Surrogate-model predictions

4H-silicon carbide, Si-vacancy-assisted migration of Si-site Mo, q=-2
functional: ML-predicted r²SCAN
migration barrier: 4.04 eV

Sc2O3 (Ia-3), F migration by the vacancy mechanism, bixbyite, on O's site, paired with a vacancy of O, charge +1
functional: estimated r²SCAN
migration barrier: 2.22 eV

zinc-blende boron arsenide, B-vacancy-assisted migration of B-site Nb, q=0
functional: ML-estimated HSE06
migration barrier: 4.08 eV

θ-alumina, Si_{i} diffusion, q=+2
functional: ML-predicted r²SCAN
migration barrier: 0.93 eV

wurtzite gallium nitride, Fe_{i} diffusion, q=0
functional: surrogate r²SCAN
migration barrier: 0.91 eV

La2O3 (P-3m1), S migration by the interstitial mechanism, hexagonal, charge 0
functional: ML-estimated r²SCAN
migration barrier: 0.88 eV

zinc-blende ZnSe, Hf_{i} diffusion, q=+4
functional: ML-predicted r²SCAN
migration barrier: 1.65 eV

GaP (F-43m), Y migration by the interstitial mechanism, zinc-blende, charge +1
functional: estimated HSE06
migration barrier: 1.45 eV